crystal  space group  method  predicted band gap [eV]
Cd2CuO3  No. 36  ML-HSE06+D3  1.59